Estimated by a model fitted to DFT

## cubic Pd(110) grown on cubic Mo3Ge(100)
surrogate r²SCAN+rVV10 results
work of separation: 4.8 J/m²

## Fm-3m Co2FeAl(110) on P-3m1 Mg3Sb2(0001)
surrogate r²SCAN+rVV10 results
remark: this method failed a lab check: work of separation
work of separation: 1.7 J/m²

## rhombohedral RbLuO2(10-14) grown on hexagonal WSe2(0001)
surrogate r²SCAN+rVV10 results
work of separation: 0.4 J/m²

## cubic ZrMo2(100) grown on hexagonal Ti2AlC(0001)
surrogate r²SCAN+rVV10 results
work of separation: 4.1 J/m²

## cubic CaO(100) grown on orthorhombic BaH2(001)
surrogate r²SCAN+rVV10 results
work of separation: 0.7 J/m²

## cubic Ag(110) grown on trigonal SrZn2P2(0001)
surrogate r²SCAN+rVV10 results
remark: this method failed a lab check: work of separation
work of separation: 1.3 J/m²

## monoclinic CoGe(001) grown on orthorhombic Ir3Si4(100)
surrogate r²SCAN+rVV10 results
work of separation: 3.9 J/m²

## tetragonal TeO2(101) grown on rhombohedral ZnGeO3(0001)
surrogate r²SCAN+rVV10 results
work of separation: 0.9 J/m²